# ML estimates (not calculations)

With ML-r2SCAN, we obtain for ordered Zr0.5Ti0.5FeIrAl [P-4m2] a compression modulus of 222 GPa.
With ML-r2SCAN, we obtain for Au6 Cu1 Nb3 Pd29 Ti1 [P2/m] a bare plasma frequency ωpl of 3.01 eV.
With ML-r2SCAN+rVV10, we obtain for amorphous In0.92Zr0.08O1.16N0.25 (remark: a learned potential made the glass) a ΔE_form of -1.68 eV per atom.
With ML-r2SCAN+rVV10, we obtain for ordered Si1.5Ge1.5As2Se3 [P1] an E_form of -0.23 eV per atom.